Machine-learning estimates, not calculations

{"compound": "aluminum arsenide (AlAs)", "system": "interstitial antimony diffusion, -1 charge state", "method": "surrogate DFT (r2SCAN)", "migration barrier [eV]": 1.05}
{"compound": "rhombohedral lanthanum aluminum oxide", "space_group": "#167", "system": "phosphorus–vacancy complex (P_O–V_La)", "method": "ML-estimated hybrid DFT (HSE06)", "binding energy for (P_O–V_La) (q = -4) formed from P_O (q = -1) + V_La (q = -3) (positive if bound) [eV]": 0}